A fitted model's guesses for known or invented materials (not first-principles results).

[ML-r2SCAN+rVV10] bilayer Mg2Al2Se5 (remark: this method failed a lab check): work of separation = 0.239 J/m²
[ML-r2SCAN+rVV10] two-layer AgC2S2O6F6 slab (remark: this method failed a lab check): work of separation = 0.157 J/m²
[ML-r2SCAN+rVV10] two-layer TeO2 slab (remark: this method failed a lab check): work of separation = 0.448 J/m²
[ML-r2SCAN+rVV10] two-layer Sb2S3 (bulk space group 2) (remark: this method failed a lab check): work of separation = 0.291 J/m²
[ML-r2SCAN+rVV10] two-layer La2I5 slab (remark: this method failed a lab check): work of separation = 0.222 J/m²
[ML-r2SCAN+rVV10] two-layer Nb2Se3 slab (remark: this method failed a lab check): work of separation = 0.373 J/m²
[ML-r2SCAN+rVV10] two-layer MgPTe3 slab (remark: this method failed a lab check): work of separation = 0.247 J/m²
[ML-r2SCAN+rVV10] two-layer Pd5AlI2 slab (remark: this method failed a lab check): work of separation = 0.385 J/m²
[ML-r2SCAN+rVV10] two-layer Os3SeI7 slab (remark: this method failed a lab check): work of separation = 0.290 J/m²
[ML-r2SCAN+rVV10] bilayer AuSiSe3 (remark: this method failed a lab check): work of separation = 0.286 J/m²
[ML-r2SCAN+rVV10] bilayer ZrSe2Cl2 (remark: this method failed a lab check): work of separation = 0.229 J/m²
[ML-r2SCAN+rVV10] two-layer SnP slab (remark: this method failed a lab check): work of separation = 0.364 J/m²
[ML-r2SCAN+rVV10] two-layer CdCl2(H2O)2 slab (remark: this method failed a lab check): work of separation = 0.408 J/m²
[ML-r2SCAN+rVV10] bilayer Cr3Se4 (remark: this method failed a lab check): work of separation = 0.368 J/m²
[ML-r2SCAN+rVV10] two-layer Mg2Ga2Se5 slab (remark: this method failed a lab check): work of separation = 0.250 J/m²
[ML-r2SCAN+rVV10] bilayer ZrNbSe4 (remark: this method failed a lab check): work of separation = 0.339 J/m²